Surrogate-model predictions

* 3C-SiC in F-43m, O on Si's site next to interstitial Ni: ML-predicted hybrid DFT (HSE06) binding energy Eb (energy cost of separating the pair) for (O_Si–Ni_i)^{••} formed from O_Si^{•} + Ni_i^{•} 1.05 eV
* C-type scandium oxide, C substitutional on O complexed with an interstitial Co atom: estimated hybrid DFT (HSE06) binding energy Eb (energy cost of separating the pair) for (C_O–Co_i)′′′ formed from C_O′′ + Co_i′ 0.42 eV
* disilicon dinitride oxide in Cmc21, Fe interstitial migration, orthorhombic, singly positive: estimated DFT (r2SCAN) migration barrier 0.46 eV
* monoclinic gallium oxide, Mo substitutional on Ga complexed with a Sr substitutional on Ga: ML-predicted hybrid DFT (HSE06) (remark: shallow levels aren't counted) Ec − ε(+/0) 1.76 eV